{"compound": "KNa4Ca4V4O16F", "space_group": "I-4", "system": "calcium vacancy (Vac_Ca), in the growth that favours it most", "method": "ML-r²SCAN with HSE06 band edges", "remark": "further charges may be stable", "formation energy with the Fermi level at midgap [eV]": 1.72}
{"compound": "Be2Si2SbAs3", "space_group": "Pc", "system": "hydrogen interstitial (H_i)", "method": "an ML model of the study of a defect (r²SCAN, against HSE06's band edges)", "remark": "further charges may be stable", "defect formation energy for a midgap Fermi level, minimized over the allowed atomic chemical potentials [eV]": 1.86}
{"compound": "CsPSe2", "space_group": "Cc", "system": "antisite selenium on the phosphorus sublattice (Se_P), in the growth that favours it most", "method": "ML-r²SCAN with HSE06 band edges", "remark": "further charges may be stable", "formation energy with the Fermi level at midgap [eV]": 0.79}
{"compound": "SrWO4", "space_group": "P4/nbm", "system": "oxygen vacancy (V_O), in the growth that favours it most", "method": "ML-r²SCAN with HSE06 band edges", "remark": "further charges may be stable", "formation energy with the Fermi level at midgap [eV]": 0.91}
{"compound": "ZrO2", "space_group": "P21/c", "system": "Mg on Zr's site, in the growth that favours it most", "method": "ML-r²SCAN with HSE06 band edges", "remark": "further charges may be stable", "formation energy with the Fermi level at midgap [eV]": 0.50}
{"compound": "P4Se3", "space_group": "Pnma", "system": "hydrogen interstitial (H_i)", "method": "an ML model of the study of a defect (r²SCAN+rVV10, against HSE06's band edges)", "remark": "further charges may be stable", "defect formation energy for a midgap Fermi level, minimized over the allowed atomic chemical potentials [eV]": 1.50}
{"compound": "Li2CdSnTe3S", "space_group": "Cm", "system": "hydrogen interstitial (H_i), in the growth that favours it most", "method": "ML-r²SCAN+rVV10 with HSE06 band edges", "remark": "further charges may be stable", "formation energy with the Fermi level at midgap [eV]": 1.43}
{"compound": "Sr3MgTa2O9", "space_group": "P-3m1", "system": "magnesium vacancy (V_Mg), in the growth that favours it most", "method": "ML-r²SCAN with HSE06 band edges", "remark": "further charges may be stable", "formation energy with the Fermi level at midgap [eV]": 0.66}
{"compound": "CdZnSe2", "space_group": "Pmn2_1", "system": "hydrogen interstitial (H_i), in the growth that favours it most", "method": "ML-r²SCAN+rVV10 with HSE06 band edges", "remark": "further charges may be stable", "formation energy with the Fermi level at midgap [eV]": 1.70}
{"compound": "Li5Pr4Si4O16F", "space_group": "I-4", "system": "sodium atom occupying a praseodymium lattice site (Na_Pr), in the growth that favours it most", "method": "ML-r²SCAN with HSE06 band edges", "remark": "further charges may be stable", "formation energy with the Fermi level at midgap [eV]": 0.03}
{"compound": "In7AlAs8", "space_group": "F-43m", "system": "tin atom occupying an indium lattice site (Sn_In), in the growth that favours it most", "method": "ML-r²SCAN+rVV10 with HSE06 band edges", "remark": "further charges may be stable", "formation energy with the Fermi level at midgap [eV]": -0.27}
{"compound": "ZnTiO3", "space_group": "R-3", "system": "nitrogen atom occupying an oxygen lattice site (N_O), in the growth that favours it most", "method": "ML-r²SCAN with HSE06 band edges", "remark": "further charges may be stable", "formation energy with the Fermi level at midgap [eV]": 2.14}
{"compound": "CaGd2O4", "space_group": "Fd-3m", "system": "native gadolinium interstitial (Gd_i)", "method": "an ML model of the study of a defect (r²SCAN, against HSE06's band edges)", "remark": "further charges may be stable", "defect formation energy for a midgap Fermi level, minimized over the allowed atomic chemical potentials [eV]": -1.30}
{"compound": "Hg2CdTe2S", "space_group": "Cmc2_1", "system": "fluorine interstitial (F_i)", "method": "an ML model of the study of a defect (r²SCAN+rVV10, against HSE06's band edges)", "remark": "further charges may be stable", "defect formation energy for a midgap Fermi level, minimized over the allowed atomic chemical potentials [eV]": 0.80}
{"compound": "Bi2S6O21", "space_group": "P-1", "system": "interstitial Li, in the growth that favours it most", "method": "ML-r²SCAN+rVV10 with HSE06 band edges", "remark": "further charges may be stable", "formation energy with the Fermi level at midgap [eV]": 0.69}
{"compound": "MgCa7O8", "space_group": "P3m1", "system": "antisite calcium on the magnesium sublattice (Ca_Mg), in the growth that favours it most", "method": "ML-r²SCAN with HSE06 band edges", "remark": "further charges may be stable", "formation energy with the Fermi level at midgap [eV]": 0.15}